However they are worded, all statements below give machine-learned estimates of the named method's results, not calculations or measurements. Some random noise has been added.

Note on the gallium–boron complex (Ga_Zn–B_i) in zincblende zinc(II) selenide (F-43m): association energy (neutral pair from neutral constituents, > 0 is attractive) with estimated HSE06 is 1.4 eV.
The entry for Ga substituting for Si at an interface site in the Er/Si(111) stack (remark: an idealized interface) records the estimated r²SCAN bulk-to-interface segregation energy as about -0.7 eV.
The predicted relaxed work of separation (cost per unit area of detaching the film, with the impurity on the more favourable face) for the interface between Pt(001) and Hf-terminated SrHfO₃(010) containing 0.56 ML of N (remark: this method failed a lab check: a work of adhesion's change between two substrates), using estimated r2SCAN+rVV10, is 0.4 J/m².
The estimated r²SCAN data give the energy of segregation (dopant at the optimal interface site minus dopant in the semiconductor) for an interstitial Pd atom at the boundary between Si(100) and a film of a-Ga₀.₉Al₀.₁O₁.₅ (remark: an idealized interface; a learned potential made the glass) as -0.2 eV.
For the work of separation (relaxed separated slabs minus the joined interface, per unit area, with the impurity on its preferred side) of the Cu(001)/HfSiO₄(101) junction incorporating a sheet density of 1.3e15 Cl atoms per cm² (remark: this method failed a lab check: a work of adhesion's change between two substrates), estimated r2SCAN+rVV10 yields about 0.5 J/m².
The estimated r²SCAN number for the film-substrate work of separation (including relaxation, with the impurity remaining on the surface where it is more stable) of YF₃(111) coated with RuAl(110), with Mg at an areal density of 7.6 nm^-2 at the boundary (remark: not checked against measurements) is 0.6 J/m².
The binding energy Eb (energy cost of separating the pair) for neutral pair from neutral constituents that estimated HSE06 assigns to the S interstitial paired with a substitutional Si impurity at the O site (Sᵢ–Si_O) in bixbyite In₂O₃ (Ia3̄) is about 3.2 eV.
The table lists the estimated r2SCAN+rVV10 relaxed work of separation (cost per unit area of detaching the film, with the impurity on the more favourable face) for Mo(110) on Ru-terminated RuSi(111) with H at an areal density of 5.1 nm^-2 trapped beneath the film (remark: this method has passed no lab check, and failed one on pairs that react) as 3.7 J/m².
We consider TiN(001) on PtSi(011) with S at an areal density of 10.3 nm^-2 where the two meet (remark: not checked against measurements), for which the estimated r²SCAN relaxed adhesion energy (work per area to split the interface, minimized over which surface keeps the impurity) is 0.9 J/m².
Estimated HSE06 pair binding energy (neutral defects, positive if bound) for the (V(O) + Bi(Hf)) complex in monoclinic hafnium dioxide (P2_1/c, No. 14): 2.0 eV.
The estimated r²SCAN prediction for the best-site segregation energy of one P atom in place of a host Ge atom at the junction of Sc₅Si₃ and Ge(100) (remark: an idealized interface) is -2.12 eV.
At the estimated HSE06 level, the E$_b$ (energy released on pairing) for neutral defects for Sn$_{W}$-Nb$_{i}$ in tungstenite (WS$_2$) (P6$_3$/mmc, hexagonal) is 1.6 eV.
Within the estimated HSE06 approximation, the incremental binding energy (separate cluster and interstitial minus the combined complex, all neutral) for the N interstitial trapped by a vacancy with one Zn on neighbouring lattice sites in diamond-cubic Ge (Fd-3m) takes the value 4.2 eV.
With estimated HSE06, the binding energy of the complex (neutral pair from neutral constituents, positive if bound) for a complex of the Li interstitial and the Pd interstitial (Li_i–Pd_i) in rutile tin dioxide (P42/mnm, tetragonal) is about 0.4 eV.
Checked the estimated HSE06 interstitial binding energy (relative to the existing neutral cluster and a distant neutral interstitial, positive if bound) for a single W interstitial trapped by a vacancy decorated with three Zn on adjacent substitutional sites in diamond-cubic Ge (Fd-3m) and got 2.4 eV.
